ML estimates for possibly hypothetical materials (not calculations)

compound, theory, remark, work of separation per unit area [J/m²]
P63mc GaN(11-20) on Pmn21 AgCd2GaS4(100), ML-r2SCAN+rVV10, this method failed a lab check, 0.98
CdSnAs2(101) (I-42d) grown on LiO(11-20) (P6_3/mmc), ML-r2SCAN+rVV10, this method failed a lab check, 0.90